Machine-learning estimates, not calculations

compound & symmetry & case & functional & remark & result \\
\hline
HfSiO4 & I41/amd & Ta migration by the interstitial mechanism, zircon-type, charge +3 & ML-r2SCAN & - & diffusion barrier 0.61 eV \\
3C-SiC & - & Si-site Ca with an adjacent Si vacancy in charge state 0 & ML-estimated r2SCAN & - & migration barrier 5.36 eV \\
B1 MgO & - & nearest-neighbour configuration of Ag occupying one Mg site and a single Ca atom replacing Mg & ML-HSE06 & - & energy lowering upon pairing, Ag_Mg(0) + Ca_Mg(0) → Ag_Mg–Ca_Mg(0) 0.07 eV \\
zinc-blende ZnSe & F-43m & zirconium in place of one zinc atom beside chlorine in place of one selenium atom & surrogate HSE06 & shallow levels aren't counted & depth of the +3/+2 level below the CBM 1.16 eV \\
wurtzite ZnO & - & diffusing Si interstitials carrying total charge 0 & estimated r2SCAN & - & migration barrier 0.93 eV \\
rutile SnO2 & - & Mo_Sn-Na_i complex & ML-HSE06 & shallow levels aren't counted & E(+2/+1) − E_VBM 2.23 eV \\
monoclinic HfO2 & - & Cd on Hf's site next to N on O's site & ML-estimated HSE06 & - & complex binding energy, Cd_Hf(-2) + N_O(+2) → Cd_Hf–N_O(0) 1.75 eV \\
diamond cubic Si & Fd-3m & Bi on Si's site next to interstitial Na & ML-predicted HSE06 & shallow levels aren't counted & +2/+1 ionization level above the VBM 0.78 eV \\
2H-MoS2 & P63/mmc & Y substituting for Mo as a nearest neighbour of a single As atom replacing S & estimated HSE06 & shallow levels aren't counted & (-1/-2) level measured from the valence band maximum 0.86 eV \\
bixbyite In2O3 & - & P_O-Ta_In complex & ML-predicted HSE06 & - & binding energy (positive if they attract) (between neutral defects) 1.7 eV \\
TiO2 & - & interstitial Ru atoms with charge +1, rutile & estimated r2SCAN & - & migration enthalpy 1.5 eV \\
zinc-blende SiGe & F-43m & 1NN complex of a single Si atom replacing Ge with Al at a site normally held by Si, an ordered alloy & ML-estimated HSE06 & shallow levels aren't counted & ε(0/-1) referenced to the valence band edge 0.11 eV \\